Rough figures, taken from calculations and perturbed at random

| Crystal | System | Functional | Binding energy of the neutral pair [eV] |
|---|---|---|---|
| ferroelectric orthorhombic HfO2 | Ta_Hf substitutional defect immediately neighbouring substitutional Al on the Hf site | approximate HSE06 | 4.36 |